Estimated by a model fitted to DFT

compound  theory  remark  result
orthorhombic SrN₆(011)/tetragonal ZnCN₂(110) interface  ML-predicted r²SCAN+rVV10  -  ideal work of separation (W_sep) 0.54 J m-2
Fdd2 Y3Ge5(011) on Fm-3m ScSe(100)  ML-predicted r²SCAN+rVV10  -  ideal work of separation (W_sep) 1.09 J m-2
Au(001) on a Ni₂Si(101) substrate  ML-predicted r²SCAN+rVV10  this method has passed no lab check, and failed one on pairs that react  separation work 2.96 J m-2
tetragonal YPO₄(100)/tetragonal HfO₂(101) interface  ML-predicted r²SCAN+rVV10  -  ideal work of separation (W_sep) 1.71 J m-2
cubic Co₂MnGa(110)/hexagonal BaAg₅(0001) interface  ML-predicted r²SCAN+rVV10  -  ideal work of separation (W_sep) 2.34 J m-2
Pm-3m PrCd(100) on P63/mmc MoS2(0001)  ML-predicted r²SCAN+rVV10  this method failed a lab check: work of separation  ideal work of separation (W_sep) 1.53 J m-2
hexagonal BaAg₅(101̄0)/β-Ta₂N(112̄1̄) interface  ML-predicted r²SCAN+rVV10  -  ideal work of separation (W_sep) 2.26 J m-2
orthorhombic Ir₃Si₄(100)/cubic BaNbO₃(100) interface  ML-predicted r²SCAN+rVV10  -  ideal work of separation (W_sep) 2.02 J m-2
cubic CuI(111)B/antifluorite Na₂Te(111) interface  ML-predicted r²SCAN+rVV10  -  ideal work of separation (W_sep) 0.39 J m-2
CsCl-type NdZn(100)/WC-type MoP(101̄0) interface  ML-predicted r²SCAN+rVV10  -  ideal work of separation (W_sep) 2.93 J m-2
monoclinic CuAl(101̄)/tetragonal Hf₂Ge(101) interface  ML-predicted r²SCAN+rVV10  -  ideal work of separation (W_sep) 3.17 J m-2
SiO₂(001) [P4₁2₁2]/monoclinic ScNbO₄(110) interface  ML-predicted r²SCAN+rVV10  -  ideal work of separation (W_sep) 2.28 J m-2
Rh(111) on Ta-ended Ta2N(10−11) (ε-Fe2N structure)  ML-predicted r²SCAN+rVV10  this method has passed no lab check, and failed one on pairs that react  separation work 5.66 J m-2
cubic CdTe(100)/ε-GaSe(0001) interface  ML-predicted r²SCAN+rVV10  -  ideal work of separation (W_sep) 0.23 J m-2
Cmmm Ta5B6(010) on Pnma LaAsTe(100)  ML-predicted r²SCAN+rVV10  this method failed a lab check: work of separation  ideal work of separation (W_sep) 1.16 J m-2
cubic ScNiBi(100)/orthorhombic LaAsTe(101) interface  ML-predicted r²SCAN+rVV10  -  ideal work of separation (W_sep) 1.22 J m-2
P42/mnm MoO2(100) on P63/mmc WS2(0001)  ML-predicted r²SCAN+rVV10  this method failed a lab check: work of separation  ideal work of separation (W_sep) 0.24 J m-2
rhombohedral InSe(0001)/rock-salt KI(100) interface  ML-predicted r²SCAN+rVV10  -  ideal work of separation (W_sep) 0.19 J m-2
hexagonal TaB₂(0001)/fcc Al(111) interface  ML-predicted r²SCAN+rVV10  -  ideal work of separation (W_sep) 4.2 J m-2
cubic Ir(100)/orthorhombic CsPbBr₃(010) interface  ML-predicted r²SCAN+rVV10  this method failed a lab check: work of separation  ideal work of separation (W_sep) 1.25 J m-2
Pnma Cd2GeAs4(001) on Fm-3m SrO(100)  ML-predicted r²SCAN+rVV10  -  ideal work of separation (W_sep) 0.4 J m-2
P63/mmc Cr2AlC(0001) on I4/mmm Sr4P2O(001)  ML-predicted r²SCAN+rVV10  this method failed a lab check: work of separation  ideal work of separation (W_sep) 1.62 J m-2
cubic BAs(110)/orthorhombic CaZrO₃(100) interface  ML-predicted r²SCAN+rVV10  -  ideal work of separation (W_sep) 1.24 J m-2
Cr(110) on a HfGeO₄(112) substrate  ML-predicted r²SCAN+rVV10  this method failed a lab check: a work of adhesion's change between two substrates  separation work 2.78 J m-2